Rough figures, taken from calculations and perturbed at random

| crystal | space group | case | theory | remark | result |
|---|---|---|---|---|---|
| 2H-WS2 | - | N on S's site next to a vacancy of W | approximate HSE06 | N_S–v_W(-3) may not be converged | energy of the -2/-3 transition above the valence band top 0.88 eV |
| 4H-SiC | P63mc | first-neighbour pair formed by Cl at a site normally held by C and a vacancy on the Si sublattice | approximate HSE06 | - | transition level above valence band (+1/0) 1.21 eV |
| cubic diamond (C) | - | nearest-neighbour pair of the B-on-C substitution and an empty C lattice site | approximate HSE06 | - | position of the 0/-1 level above the VBM 2.14 eV |
| litharge-type SnO | - | complex of F substituting for O and a missing O atom | approximate HSE06 | - | +3/+1 thermodynamic level (from VBM) 0.24 eV |
| zircon, ZrSiO4 | - | first-neighbour pair formed by one Y atom in place of a host Zr atom and Y substituting for Zr | approximate HSE06 | - | thermodynamic charge transition level (0/-1) from the valence band -0.21 eV |
| monoclinic Ga2O3 | - | nitrogen on the oxygen site paired with substitutional titanium on the gallium sublattice | approximate HSE06 | N_O–Ti_Ga(+5) may not be converged; N_O–Ti_Ga(+4) may not be converged; the host may rearrange around N_O–Ti_Ga(+5) | transition level above valence band (+5/+4) 0.44 eV |
| zinc-blende ZnSe | - | Se vacancy next to an extra, interstitial H atom | approximate HSE06 | at or just beyond a band edge in HSE06 | +3/+1 ionization level above the VBM -0.09 eV |
| monoclinic HfO2 | - | Y in place of one Hf atom | approximate HSE06 | the host may rearrange around Y_Hf(+1) | transition level above valence band (+1/0) 0.31 eV |
| beta-Si3N4 | P63/m | one Mg atom in place of a host Si atom directly beside P on the Si sublattice | approximate HSE06 | - | 0/-1 ionization level above the VBM 1.36 eV |
| α-Al2O3 | R-3c | Hf_Al substitution beside substitutional carbon on the aluminum sublattice | approximate HSE06 | C_Al–Hf_Al(0) has rearranged away from the named sites | +2/0 level relative to the VBM 4.13 eV |
| HfSiO4 | I41/amd | H atom at an interstitial site beside a Ti atom occupying a Hf site | approximate HSE06 | - | E(-2/-3) − E_VBM 6.69 eV |
| HfZrO4 | Pc | Al_Zr-N_O pair, an ordered alloy | approximate HSE06 | - | thermodynamic charge transition level (+1/-1) from the valence band 2.65 eV |
| hexagonal BN | - | Be_B substitution | approximate HSE06 | - | transition level for 0/-1 relative to the VBM 0.24 eV |
| bixbyite In2O3 | - | Mg on In's site next to N on O's site | approximate HSE06 | - | thermodynamic charge transition level (+2/+1) from the valence band 2.85 eV |
| wurtzite BeO | - | vacant Be site | approximate HSE06 | - | E(+1/0) − E_VBM 1.63 eV |
| MgO | Fm-3m | complex of F substituting for O and a missing O atom | approximate HSE06 | at or just beyond a band edge in HSE06 | transition level above valence band (+1/0) 6.33 eV |